Estimates for ideal, clean interfaces

At the ML-predicted r²SCAN+rVV10 level, Fm-3m ErSb(100) on Fm-3m RbF(100) (remark: this method failed a lab check: work of separation) shows a work of separation of 0.4 J/m².
At the ML-predicted r²SCAN+rVV10 level, cubic AlP(110) on tetragonal BaTiO$_{3}$(100) shows a work of separation of 1.2 J/m².
According to ML-predicted r²SCAN+rVV10, hexagonal Ti$_{2}$GaN(0001) on hexagonal AlN(0001)A (remark: this method failed a lab check: work of separation) has a work of separation of 4.5 J/m².
At the ML-predicted r²SCAN+rVV10 level, cubic HfMo$_{2}$(100) on cubic NdZn(100) shows a work of separation of 3.9 J/m².
At the ML-predicted r²SCAN+rVV10 level, P-3m1 TiTe2(0001) on P63/mmc Zr(0001) shows a work of separation of 2 J/m².
At the ML-predicted r²SCAN+rVV10 level, cubic AuZn(100) on hexagonal V$_{2}$AlC(10$\bar{1}$0) shows a work of separation of 2.2 J/m².
At the ML-predicted r²SCAN+rVV10 level, Pd(111) deposited on TiSi-terminated Mn5Si3-type Ti$_{5}$Si$_{3}$(0001) (remark: this method has passed no lab check, and failed one on pairs that react) shows a work of separation of 4.6 J/m².
According to ML-predicted r²SCAN+rVV10, cubic CdSe(100) on orthorhombic SiSe$_{2}$(010) has a work of separation of 0.3 J/m².